However they are worded, all statements below give machine-learned estimates of the named method's results, not calculations or measurements. Some random noise has been added.

With the surrogate HSE06 functional, the binding energy for a single H interstitial and one Y atom in place of a host Si atom on neighbouring sites in SiGe, ordered as zinc blende (the real alloy is random) (remark: all defects neutral) works out to 1.95 eV.
For the work of separation after relaxation of a layer of Ga(010) on a substrate of WSi-ended W5Si3-type W5Si3(110) with 4.0 atoms of O per square nanometre sandwiched between them (remark: not checked against measurements), surrogate r2SCAN yields about 1.9 J/m².
What does surrogate r2SCAN give for the interfacial work of separation of the Pb(111)-on-Hf-ended HfB2(0001) (aluminium diboride structure) interface carrying 1.43 ML of C (remark: not checked against measurements)? about 0.74 J/m2.
For substitutional Bi on the Ge site in the interfacial region of ZrSi/Ge(001) (remark: an idealized interface), the interfacial dopant segregation energy at the surrogate r2SCAN level of theory is about -0.94 eV.
Density functional theory with surrogate r2SCAN puts the best-site segregation energy (interface minus semiconductor interior) for Bi on a host lattice site at the boundary between Ge(001) and a film of ZrN (rock salt) (remark: an idealized interface) at about -1.9 eV.
[surrogate HSE06] The defect-pair binding energy (all species neutral, positive for attraction) for an interstitial Au atom and an interstitial Li atom on neighbouring sites in Si (Fd-3m) is about 0.6 eV.
Checked the surrogate HSE06 pair binding energy (neutral charge states, negative if unbound) for SiGe (F-43m) with the Pd_i defect sitting right next to the Ta_Si substitutional defect and got about 1.3 eV.
The short answer is that the surrogate HSE06 binding energy (neutral pair relative to its separate neutral parts, positive if bound) for Zn substituting for Ge next to the P_O substitutional defect in quartz-type GeO2 is 5.1 eV.
Surrogate r2SCAN+rVV10 interfacial work of separation (both surfaces relaxed, impurity retained by the one that binds it more strongly) for Mo(110) on rhombohedral perovskite-type LaAlO3(10-10) with O impurities at 1.0e15 cm⁻² trapped beneath the film (remark: this method failed a lab check: a work of adhesion's change between two substrates): 1.3 J/m².
For Au(111) on TiN(001) (rock salt structure) with Cl at a coverage of 0.42 ML between them (remark: not checked against measurements), the relaxed work of separation (impurity left on the energetically preferred surface) at the surrogate r2SCAN level of theory is 0.1 J/m².
In this work, the relaxed work of separation (cost per unit area of detaching the film, with the impurity on the more favourable face) for an interface holding N at 5.8 atoms per nm² between Pb(001) and TiO2-ended SrTiO3(001) (cubic perovskite structure) (remark: this method failed a lab check: a work of adhesion's change between two substrates) at the surrogate r2SCAN+rVV10 level is 0.6 J/m².
Density functional theory with surrogate HSE06 puts the complex binding energy (sum of the two neutral formation energies minus that of the neutral pair) for an extra B atom between lattice sites adjacent to vanadium substituting for In in zinc-blende InP at 1.08 eV.
According to surrogate r2SCAN, the segregation energy (energy change on moving the dopant from inside the semiconductor to its most stable interface site) for an interstitial S atom at the interface of Be on Si(110) (remark: an idealized interface) equals about -1.8 eV.
The association energy (energy released on pairing, with all species neutral) that surrogate HSE06 assigns to an extra vanadium atom between lattice sites paired with the Sb_Mg substitutional defect at nearest-neighbour distance in rock-salt MgO is 3.21 eV.
Q: What is the surrogate HSE06 defect-defect binding energy for the nearest-neighbour pair of the Al-on-Ti substitution and a single Ta interstitial in tetragonal SrTiO3 (remark: all defects neutral)? A: 3.2 eV.
Method: surrogate r2SCAN+rVV10; property: relaxed separation energy per unit area; structure: the Pt(111)/ZnO(11-20) (wurtzite structure) interface with 1.0e15 atoms/cm² of S (remark: this method failed a lab check: a work of adhesion's change between two substrates); value: 0.4 J/m2.
The surrogate HSE06 value of the defect-pair binding energy (all species neutral, positive for attraction) for an extra Fe atom between lattice sites and a single Mn interstitial side by side in silicon is about 1.7 eV.
